Q: What does ML-HSE06 + spin-orbit coupling give for In0.25Al0.5625Ga0.1875As/In0.1875Al0.3125Ga0.5P on AlAs0.8125Sb0.1875(001) (remark: this method failed a lab check)?
A: The conduction band discontinuity ΔE_c (positive if higher in In0.1875Al0.3125Ga0.5P) is -0.2 eV.

Task: estimate the ML-r2SCAN meta-GGA result for a (0001)-oriented surface of K3Li3P2 (space group R-3m).
Answer: surface energy 0.2 J m⁻²

Task: estimate the ML-r2SCAN meta-GGA result for CaYAgS3 (space group Cmcm) (remark: without LO-TO splitting).
Answer: ω_max(Γ) 294 cm^-1

Q: What does ML-r2SCAN+rVV10 give for monolayer MoS2 on NbC(100)?
A: The rigid work of separation is 0.7 J m⁻².

Task: estimate the ML-HSE06 hybrid DFT result for Ge(IO3)4 (space group P-1).
Answer: clamped-ion dielectric permittivity ε(∞) 3.9

Q: What does an ML model of a dielectric-dependent hybrid + spin-orbit coupling give for KTa0.25Sb0.75O3/Sr0.5Pb0.5HfO3 (substrate: GdScO3(001)) (remark: this method failed a lab check)?
A: The valence band discontinuity ΔE_v (positive if higher in KTa0.25Sb0.75O3) is -1.6 eV.

Task: estimate the ML-r2SCAN with HSE06 band edges result for Sc5Si3 on O-terminated diamond(001) (remark: this method failed a lab check).
Answer: electron injection barrier 3.2 eV

Q: What does ML-r2SCAN+rVV10 give for amorphous P0.95Y0.05O0.98N0.98 (remark: a learned potential made the glass)?
A: The dens. is 3.0 g/cm3.